formula	space group	case	functional	remark	result
hexagonal ordered Sr<sub>0.6</sub>Ba<sub>0.4</sub>O	P6<sub>3</sub>/mmc, No. 194	-	ML-DFT (r2SCAN)	-	estimated band gap 3.14 eV
Ni	Fm-3m	dilute Mn solute	ML-DFT (r2SCAN)	-	heat of solution from its element -0.43 eV
glassy Y<sub>0.49</sub>Al<sub>0.31</sub>Ta<sub>0.11</sub>Hf<sub>0.09</sub>O<sub>1.66</sub>	-	-	ML-r2SCAN+rVV10	a learned potential made the glass	Young's modulus 124 GPa
Pnma LaScO<sub>3</sub>(100) on R-3c InBO<sub>3</sub>(10-11)	-	-	ML-r2SCAN+rVV10 with HSE06 band edges	-	valence offset (film less substrate) 0.60 eV
rhombohedral CaPt<sub>2</sub>(GaO<sub>3</sub>)<sub>2</sub>	R-3, No. 148	-	ML-hybrid DFT (HSE06)	without LO-TO splitting	highest zone-center phonon frequency 732 cm-1
tetragonal SrLa<sub>2</sub>Zn<sub>3</sub>	P4/mmm, No. 123	-	ML-DFT (r2SCAN)	-	formation energy -0.27 eV/atom
monoclinic K<sub>2</sub>ThGe<sub>2</sub>O<sub>6</sub>	C2/m, No. 12	vacant thorium site (VTh), at the chemical potential limit most favorable to the defect	ML-r2SCAN with HSE06 band edges	further charges may be stable	formation energy with Fermi level in mid gap 4.10 eV
rhombohedral Mo<sub>3</sub>WAu<sub>4</sub>O<sub>14</sub>	R3m, No. 160	gold self-interstitial (Au<sub>i</sub>)	ML-hybrid DFT (HSE06)	further charges may be stable	transition level above valence band (+1/0) 1.70 eV
tetragonal FeNi<sub>4</sub>Ga<sub>3</sub>	P4/mmm, No. 123	(110) surface	ML-DFT (r2SCAN)	-	surface energy 1.52 J/m2
rhombohedral LiSbF<sub>6</sub> (lithium hexafluoroantimonate(V))	R-3, No. 148	sulfur substituting for fluorine (SF)	ML-DD-RSH-CAM	further charges may be stable	transition level above valence band (+1/0) 6.22 eV
triclinic Sr<sub>3</sub>V<sub>3</sub>O<sub>5</sub>	P-1, No. 2	(10-1) surface	ML-DFT (r2SCAN)	-	surface energy 0.76 J/m2
monoclinic YBiS<sub>3</sub>	P2<sub>1</sub>/m, No. 11	bismuth self-interstitial (Bi<sub>i</sub>)	ML-r2SCAN+rVV10 with HSE06 band edges	further charges may be stable	transition level above valence band (0/-1) 2.01 eV